Q: What does ML-DFT (r2SCAN) give for As2Ba3O8 in R-3m, rhombohedral?
A: The density of states effective mass for electrons is 0.47 m_0.

Task: estimate the ML-r2SCAN+rVV10 result for Pb4SSe3 in Cmmm.
Answer: density of states effective mass for electrons 0.219 m_0

Q: What does ML-r2SCAN+U give for Cu3TiO4 in P2/m?
A: The density of states effective mass for electrons is 3.2 m_0.

Q: What does ML-r2SCAN+rVV10 give for N30Cl22 in P-1?
A: The density of states effective mass for electrons is 8.9 m_0.

Q: What does ML-DFT (r2SCAN) give for Al2Ba3BiO8 in C2/m, monoclinic?
A: The density of states effective mass for electrons is 1.81 m_0.

Task: estimate the ML-r2SCAN+U result for MnN4O12 in C2/c.
Answer: density of states effective mass for electrons 11.6 m_0

Task: estimate the ML-DFT (r2SCAN) result for MnO9Sr3Ti2 in P-3m1, trigonal.
Answer: density of states effective mass for electrons 3.1 m_0

Task: estimate the ML-r2SCAN+U result for Dy2NiO6Re in P21/c, monoclinic.
Answer: density of states effective mass for electrons 5.4 m_0

Task: estimate the ML-r2SCAN+U+rVV10 result for Cl5HgMnRb in C2/c, monoclinic.
Answer: density of states effective mass for electrons 0.57 m_0

Task: estimate the ML-r2SCAN+rVV10 result for BrClH6SSi9 in P21/c, monoclinic.
Answer: density of states effective mass for electrons 1.62 m_0

Q: What does ML-DFT (r2SCAN) give for CrLa3Se6 in Pnnm, orthorhombic?
A: The density of states effective mass for electrons is 0.48 m_0.

Task: estimate the ML-r2SCAN+rVV10 result for KNpRb2Se4 in P2/m, monoclinic.
Answer: density of states effective mass for electrons 5.8 m_0

Q: What does ML-DFT (r2SCAN) give for Cl3Li6N in I4/m, tetragonal?
A: The density of states effective mass for electrons is 0.47 m_0.

Task: estimate the ML-r2SCAN+rVV10 result for As10AuBrH9OS in P-1, triclinic.
Answer: density of states effective mass for electrons 1.91 m_0

Task: estimate the ML-r2SCAN+rVV10 result for H5C10S2N5 in I-4m2.
Answer: density of states effective mass for electrons 5.4 m_0

Q: What does ML-r2SCAN+rVV10 give for Cs2S3Sn in C2/m, monoclinic?
A: The density of states effective mass for electrons is 0.64 m_0.

Task: estimate the ML-r2SCAN+rVV10 result for KPrSe2 in R-3m, rhombohedral.
Answer: density of states effective mass for electrons 1.38 m_0

Q: What does ML-r2SCAN+U give for Sc5(MnO4)4 in P-1?
A: The density of states effective mass for electrons is 2.8 m_0.

Task: estimate the ML-r2SCAN+rVV10 result for Cs7Ni4Se8 in C2/c.
Answer: density of states effective mass for electrons 7.2 m_0

Q: What does ML-r2SCAN+U give for F4V in P1, triclinic?
A: The density of states effective mass for electrons is 18.5 m_0.

Task: estimate the ML-r2SCAN+U result for CoF2Fe2O7V2 in Pmmn, orthorhombic.
Answer: density of states effective mass for electrons 9.6 m_0

Task: estimate the ML-r2SCAN+U result for AsB2O4 in C2/c, monoclinic.
Answer: density of states effective mass for electrons 3.5 m_0

Task: estimate the ML-r2SCAN+U result for Ca2MoO6Y in P21/c, monoclinic.
Answer: density of states effective mass for electrons 1.34 m_0

Q: What does ML-r2SCAN+rVV10 give for F6H16O4Si12Te2V2 in P-1, triclinic?
A: The density of states effective mass for electrons is 6.2 m_0.

Task: estimate the ML-r2SCAN+rVV10 result for H18N20W in P21/c, monoclinic.
Answer: density of states effective mass for electrons 13.9 m_0

Task: estimate the ML-DFT (r2SCAN) result for Ca3O7V2 in Cmc21, orthorhombic.
Answer: density of states effective mass for electrons 4.2 m_0

Q: What does ML-r2SCAN+U give for O6TiY3 in P-1, triclinic?
A: The density of states effective mass for electrons is 4.8 m_0.

Q: What does ML-r2SCAN+U give for Ba2AsO4 in Pnma?
A: The density of states effective mass for electrons is 2.68 m_0.

Q: What does ML-r2SCAN+U+rVV10 give for RbLiCaCl6 in Pn-3?
A: The density of states effective mass for electrons is 12.9 m_0.

Task: estimate the ML-r2SCAN+rVV10 result for Br5Cd2Cl5Cs2Na4 in C2/m, monoclinic.
Answer: density of states effective mass for electrons 0.46 m_0

Q: What does ML-DFT (r2SCAN) give for Bi3Na3O12Ti2Zr in Pmna, orthorhombic?
A: The density of states effective mass for electrons is 1.15 m_0.

Task: estimate the ML-DFT (r2SCAN) result for Na7Al6V3O20 in F-43m.
Answer: density of states effective mass for electrons 15.0 m_0